Surrogate-model predictions

surrogate r2SCAN+rVV10 predicts that Ti(0001) on Pb-ended PbTiO3(100) (tetragonal perovskite structure) (remark: this method failed a lab check: a work of adhesion's change between two substrates) has an ideal work of separation of 1.97 J/m². surrogate r2SCAN+rVV10 gives a RuAl(110) coating on zinc blende-type BN(110) (remark: this method failed its lab check) an ideal work of separation of 2.37 J/m². surrogate r2SCAN+rVV10 gives Cmcm Nb2B3(010) on P63/mmc Dy(10-11) an ideal work of separation of 3.2 J/m². surrogate r2SCAN+rVV10 predicts that Zn2SnO4(001) [spinel (100)] covered by SnSe(010) (Cmcm) has an ideal work of separation of 1.07 J/m². surrogate r2SCAN+rVV10 gives LaOCl(001) covered by V2AlC(0001) (remark: this method failed a lab check: work of separation) an ideal work of separation of 0.96 J/m². surrogate r2SCAN+rVV10 gives Sr(001) on TaSi2(11−21) (C40 structure) (remark: this method has passed no lab check, and failed one on pairs that react) an ideal work of separation of 1.6 J/m². surrogate r2SCAN+rVV10 predicts that ZnSiN2(100) covered by Nd2O2Se(01-11) has an ideal work of separation of 1.53 J/m². surrogate r2SCAN+rVV10 gives F-43m AlAs(100) on P63/mmc LaSeF(10-10) an ideal work of separation of 1.16 J/m².